Output of a DFT surrogate for possibly hypothetical materials (not first-principles results).

Compound  Space group  Method  CBM effective mass [m₀]
CsIn₃S₃  P6₃/m  ML-r²SCAN  0.33
Rb₂Sc₂HfTe₆  C2/m  ML-r2SCAN+rVV10  0.71
MgSb₂F₁₂  P-1  ML-r2SCAN+rVV10  0.80
K₃Y₂BiS₆  C2/m  ML-r2SCAN+rVV10  0.92